Machine-learning estimates, not calculations

{"formula": "wurtzite AlN", "case": "As on N's site next to C on N's site", "xc": "ML-HSE06", "remark": "shallow levels aren't counted", "transition level above valence band (+2/+1) [eV]": 1.09}
{"formula": "α-quartz SiO2", "sg": "P3221", "case": "As on O's site next to Ga on Si's site", "xc": "estimated HSE06", "remark": "shallow levels aren't counted", "transition level for 0/-1 relative to the VBM [eV]": 4.19}
{"formula": "wurtzite GaN", "case": "F_N-Be_i pair", "xc": "ML-HSE06", "remark": "shallow levels aren't counted", "+2/0 ionization level above the VBM [eV]": 2.94}
{"formula": "4H-SiC", "case": "Mn at a site normally held by C adjacent to substitutional B on the C site", "xc": "estimated HSE06", "remark": "shallow levels aren't counted", "ε(0/-1) − E_V [eV]": 2.06}
{"formula": "monoclinic HfO2", "sg": "P21/c", "case": "Mo_Hf-Cr_i complex", "xc": "ML-estimated HSE06", "remark": "shallow levels aren't counted", "transition level above valence band (+4/+3) [eV]": 2.05}
{"formula": "HfSiO4", "sg": "I41/amd", "case": "Cu on Hf's site next to In on Si's site", "xc": "ML-estimated HSE06", "remark": "shallow levels aren't counted", "transition level for 0/-1 relative to the VBM [eV]": 0.88}
{"formula": "molybdenite (MoS2)", "sg": "P63/mmc", "case": "Mn_Mo-V_S complex", "xc": "ML-HSE06", "remark": "shallow levels aren't counted", "+1/0 level, VBM-referenced [eV]": 0.06}
{"formula": "diamond (C)", "case": "O_C-C_i complex", "xc": "ML-HSE06", "remark": "shallow levels aren't counted", "ε(0/-1) referenced to the valence band edge [eV]": 3.72}
{"formula": "Hf0.5Zr0.5O2 in hafnia's polar orthorhombic form, with Hf and Zr in alternate (001) planes", "case": "1NN complex of the H interstitial with a single Ba atom replacing Zr", "xc": "ML-estimated HSE06", "remark": "shallow levels aren't counted", "+2/+1 thermodynamic level (from VBM) [eV]": 0.62}
{"formula": "silicon-I", "case": "defect pair of interstitial F and interstitial vanadium", "xc": "ML-HSE06", "remark": "shallow levels aren't counted", "(+2/+1) CTL above the VBM [eV]": 0.05}
{"formula": "h-BN", "sg": "P63/mmc", "case": "1NN complex of Sn occupying one B site with the Cd_B substitutional defect", "xc": "ML-predicted HSE06", "remark": "shallow levels aren't counted", "ε(+2/+1) − E_V [eV]": 0.01}
{"formula": "zinc-blende SiGe", "sg": "F-43m", "case": "complex of the Sn_Ge substitutional defect and a vacancy left by a missing Ge atom at nearest-neighbour separation, an ordered alloy", "xc": "ML-estimated HSE06", "remark": "shallow levels aren't counted", "transition level for -1/-2 relative to the VBM [eV]": 0.72}